Estimates, from a fitted model

compound | ML-estimated Poisson's ratio σ
Mg2 Zr1 = 0.24
TaC₀.₄₉O₀.₄₉ = 0.28
Au₀.₁Ag₀.₉ = 0.36
Be1 Ge1 Li2 S4 = 0.28
Fe1 Ru4 = 0.25
Ga1 Ir2 Mn3 = 0.30
Ba1 Fe2 Gd2 O7 = 0.30
F6 Sc1 Tl3 = 0.34
Cr1 Ge2 O6 Zn1 = 0.31
Ca2H2S5Si = 0.28
Al₀.₇₆₈Ga₀.₀₃₂Co₆.₃₂W₀.₈₈ = 0.29
NbC₀.₂₈₉₂N₀.₆₇₄₈ = 0.27
Br6 Ge1 K2 = 0.29
N2 O1 Ti2 = 0.30
Hf1 Ta2 = 0.35
Hf1 In2 O6 Sr1 = 0.29
La1 O7 Ta1 Y2 (space group Cmcm) = 0.26
Be1 Si2 = 0.20
Co₀.₈Ru₀.₂C₀.₉₁ = 0.31
Ti₂AlC₀.₄₂N₀.₅₈ = 0.19
O6 Sb2 Te1 = 0.23
Ni2GeH2O5 (space group Imm2) = 0.27
phosphorus monoxide (space group Fm3̄m) = 0.25
ZrIn0.14Ge0.154Si0.616 = 0.23